ML-r2SCAN+rVV10 predicts that orthorhombic Gd2S3 (gadolinium sulfide) (space group Pnma) has a mean lattice thermal conductivity with one isotope of each element at 300 K by the Boltzmann equation in r2SCAN of 3.0 W/(m K).